Estimated by a model fitted to DFT

With ML-estimated HSE06, we obtain for an extra Ni atom between lattice sites with Mg occupying one Hf site as its nearest neighbour in o-HfO2 [Pca21] a pair binding energy at total charge -1 of 1.11 eV.